Rough figures, taken from calculations and perturbed at random

{"compound": "zinc-blende indium phosphide", "system": "N interstitial migration, q=0, unpaired electrons: 1", "method": "approximate HSE", "remark": "In r2SCAN, at the highest saddle, a mostly filled level lies 0.20 eV above the host's conduction edge, so with that method's gap the defect may not hold this charge there", "three-dimensional migration energy [eV]": 1.31}
{"compound": "YF3", "space_group": "Pnma", "system": "P migration by the interstitial mechanism, orthorhombic, charge -1", "method": "approximate HSE", "Em along [0 1 0] [eV]": 1.47}